Every entry in this file is a machine-learned estimate of what the listed functional would return, not a calculated or measured result. Some random noise has been added.

System: a complex of Au at an interstitial site and Li incorporated on the Ga sublattice in GaP (gallium phosphide); functional: estimated HSE; E_bind for neutral pair from neutral constituents (isolated defects minus complex): about 2.7 eV.
Our estimated HSE estimate of the association energy (> 0 is attractive) for neutral pair from neutral constituents for a defect pair of a Cu interstitial and a vanadium interstitial in monoclinic ZrO2 is 0.3 eV.
Modelling the Au_i–H_i pair in zircon-type ZrSiO4 with estimated HSE, one finds that the binding energy E_b for neutral defects (positive = bound) is 2.71 eV.
System: Ge on C's site next to interstitial C in C (Fd-3m); functional: estimated HSE; binding energy (positive if they attract) (between neutral defects): 0.3 eV.
Our estimated HSE estimate of the pairing energy for neutral defects (> 0 is attractive) for Y on Ti's site next to Y on Ti's site in rutile TiO2 (P42/mnm) is -0.8 eV.
The pair binding energy for neutral pair from neutral constituents (> 0 is attractive) that estimated HSE assigns to the Pd_i–Y_B complex in zinc-blende BN is 1.69 eV.
Here the binding energy of the complex (neutral pair from neutral constituents, positive if bound) for substitutional O on the As site adjacent to substitutional Be on the Ga site in CuAu-I ordered In₀.₅Ga₀.₅As (ordered alloy) is given by estimated HSE as 1.03 eV.
The pairing energy for neutral defects (isolated defects minus complex) that estimated HSE assigns to a complex of a substitutional Be impurity at the Ce site and a vacancy on the O sublattice (Be$_{\mathrm{Ce}}$–V$_{\mathrm{O}}$) in fluorite ceric oxide is about 3.3 eV.
Question: For the F-Nb pair (F(i)–Nb(Ge)) in α-quartz germanium oxide (P3_121), what is the binding energy (positive if they attract) (between neutral defects) in estimated HSE? Answer: about 4.69 eV.
For a pair made of Si on the Zn site and Ag in an interstitial position in zinc monoselenide (ZnSe), estimated HSE gives the complex binding energy (energy cost of separating the pair) for neutral pair from neutral constituents as about 0.4 eV.
For a system consisting of a Br atom occupying an O lattice site neighboring a Sr atom occupying a La lattice site (Br(O)–Sr(La)) in A-lanthanum oxide, the estimated HSE pairing energy for neutral pair from neutral constituents (> 0 is attractive) is about 4.80 eV.
For the complex binding energy (positive if bound) for neutral pair from neutral constituents of silicon at the oxygen position paired with selenium at the oxygen position in ferroelectric orthorhombic hafnium oxide, estimated HSE yields -0.3 eV.
